Estimates for ideal, clean interfaces

With surrogate r2SCAN+rVV10, we obtain for pyrochlore bismuth iridate (100) grown on rock-salt potassium fluoride (100) (remark: this method failed a lab check: work of separation) a work of separation of 0.3 J/m².

With surrogate r2SCAN+rVV10, we obtain for hexagonal beryllium(0001) grown on orthorhombic magnesium silicon nitride (100) (remark: this method failed a lab check: work of separation) a work of separation of 1.74 J/m².

With surrogate r2SCAN+rVV10, we obtain for F-43m YNiSb(110) on I4/mcm KN3(100) a work of separation of 1.1 J/m².

Calculations on F-43m ErAuSn(110) on P-4m2 AlGaAs2(112) [zincblende (110)] with surrogate r2SCAN+rVV10 yield a work of separation of 1.47 J/m².

Calculations on tetragonal Rb2CaH4(001) grown on cubic lead telluride (110) with surrogate r2SCAN+rVV10 yield a work of separation of 0.28 J/m².

Calculations on P41212 SiO2(100) on R-3m SrZrN2(10-14) with surrogate r2SCAN+rVV10 yield a work of separation of 2.66 J/m².

Calculations on orthorhombic platinum monogermanide (101) grown on monoclinic lanthanum disilicate (001) with surrogate r2SCAN+rVV10 (remark: this method failed a lab check: work of separation) yield a work of separation of 1.09 J/m².

With surrogate r2SCAN+rVV10, we obtain for bcc sodium(100) grown on MAX-phase Ti2AlN(0001) a work of separation of 1.44 J/m².

Calculations on I4/mmm ZrH2(101) on Cmc21 Bi2SiO5(100) with surrogate r2SCAN+rVV10 (remark: this method failed a lab check: work of separation) yield a work of separation of 2.5 J/m².

With surrogate r2SCAN+rVV10, we obtain for Nb(110) on BeO(11−20) (wurtzite structure) (remark: this method failed a lab check: a work of adhesion's change between two substrates) a work of separation of 1.32 J/m².

Calculations on Tl(0001) on GaN(10−10) (wurtzite structure) with surrogate r2SCAN+rVV10 (remark: this method failed its lab check) yield a work of separation of 0.85 J/m².

Calculations on trigonal cadmium metaarsenate (10-10) grown on cubic carbon(100) with surrogate r2SCAN+rVV10 yield a work of separation of 2.95 J/m².